Output of a DFT surrogate for possibly hypothetical materials (not first-principles results)

compound	space group	system	theory	remark	E(-/0) - E_VBM [eV]
monoclinic Zr₇CaN₁₀	#7	N self-interstitial	ML-r2SCAN with HSE06 band edges	further charges may be stable	1.2
Sn2Se3Te	P3m1	Se vacancy	ML-r2SCAN+rVV10 with HSE06 band edges	further charges may be stable	0.7
rhombohedral CaSnC₂O₆	#148	missing O atom	ML-DD-RSH-CAM	further charges may be stable	4.8
InSi3N5	Pna21	Si on N's site	ML-DD-RSH-CAM	further charges may be stable	3.1
AgCd3Pd(PO4)3	P42/nmc	Tl on P's site	ML-r2SCAN with HSE06 band edges	further charges may be stable	0.9
tetragonal Mg₃Sr₆P₄N₂	#139	N self-interstitial	ML-r2SCAN with HSE06 band edges	further charges may be stable	1.1
monoclinic Zn₂Si₂Sb₃P	#5	Ge incorporated on the P sublattice	ML-r2SCAN with HSE06 band edges	further charges may be stable	0.1
orthorhombic Ca₂GeO₄	#62	Li incorporated on the Ca sublattice	ML-DFT-HSE06	further charges may be stable	1.1
apatite-type V₃Sr₅O₁₂F	-	W incorporated on the vanadium sublattice	ML-r2SCAN with HSE06 band edges	further charges may be stable	5.4
monoclinic VRhO₄	#13	Fe incorporated on the vanadium sublattice	ML-r2SCAN with HSE06 band edges	further charges may be stable	0.7
hexagonal BP	#186	N incorporated on the P sublattice	ML-r2SCAN+rVV10 with HSE06 band edges	further charges may be stable	1.8
Ca2NF	Fd-3m	Li on Ca's site	ML-DD-RSH-CAM	further charges may be stable	1.3
Ag2BeGeTe4	I-4	Be vacancy	ML-DFT-HSE06	further charges may be stable	0.1
tetragonal LaOF	#129	Co incorporated on the La sublattice	ML-DD-RSH-CAM	further charges may be stable	3.8
SnO2	P42/mnm	N on O's site	ML-r2SCAN with HSE06 band edges	further charges may be stable	2.5
cubic Zn₃CdTe₄	#215	Li incorporated on the Zn sublattice	ML-r2SCAN+rVV10 with HSE06 band edges	further charges may be stable	0.1
CdSiP2	I-42d	P on Si's site	ML-r2SCAN with HSE06 band edges	further charges may be stable	1.9
CeNbO4	I41/a	O vacancy	ML-DD-RSH-CAM	further charges may be stable	4.0
Ga2AsP	P-4m2	Mn on Ga's site	ML-r2SCAN with HSE06 band edges	further charges may be stable	0.3
rhombohedral Sc₂BiYS₆	#146	Sc on the Y site	ML-DD-RSH-CAM	further charges may be stable	2.5
triclinic AuTlScCeS₄	#2	missing Au atom	ML-r2SCAN+rVV10 with HSE06 band edges	further charges may be stable	0.2
tetragonal Ti₃ZrPb₄O₁₂	#107	Ga incorporated on the Ti sublattice	ML-r2SCAN with HSE06 band edges	further charges may be stable	0.2
monoclinic Th₂CrMnS₆	#14	As incorporated on the Cr sublattice	ML-DD-RSH-CAM	further charges may be stable	1.7
K5AgBi2	R-3m	K vacancy	ML-DFT-HSE06	further charges may be stable	0.2
tetragonal AgK₃F₄	#139	interstitial Mn	ML-DFT-HSE06	further charges may be stable	4.1
monoclinic BiAl₃Sc₃NdO₁₂	#6	Sn incorporated on the Bi sublattice	ML-DFT-HSE06	further charges may be stable; 4f levels left out	2.5
InGa3N4	Cm	Ni on N's site	ML-r2SCAN with HSE06 band edges	further charges may be stable	2.0
barite (BaSO₄)	-	K incorporated on the Ba sublattice	ML-r2SCAN with HSE06 band edges	further charges may be stable	1.5
CrF3	Pm-3m	P on Cr's site	ML-DFT-HSE06	further charges may be stable	4.9
orthorhombic GaAgS₂	#33	F incorporated on the S sublattice	ML-DFT-HSE06	further charges may be stable	1.9
tetragonal MnCaGe	#129	Al incorporated on the Ge sublattice	ML-DD-RSH-CAM	further charges may be stable	0.0
tetragonal AlAg₂BSe₄	#82	Mg incorporated on the Al sublattice	ML-r2SCAN with HSE06 band edges	further charges may be stable	0.1